| compound | symmetry | functional | hole eff. mass [m_e] |
|---|---|---|---|
| Cs2CaAs4O12 | I-4 | ML-r2SCAN | 15.5 |